Machine-learning estimates, not calculations

Formula; Theory; Remark; Work of separation [J/m²]
SrCN2 (01-12) on a Ba3As2O8 (01-12) substrate; estimated r2SCAN+rVV10; -; 1.1
Pt2B (0001) on a Cu2CdGeTe4 (001) substrate; estimated r2SCAN+rVV10; this method failed a lab check: work of separation; 1.7